ML-r²SCAN+rVV10 predicts that SrYInAg2Br8 in Pm has a predicted minimum direct band gap with spin-orbit coupling of 3.0 eV.
ML-DFT-r2SCAN predicts that intermetallic HfCu2 in I4/mmm has an interband ε_2 at 1.25 eV of 26.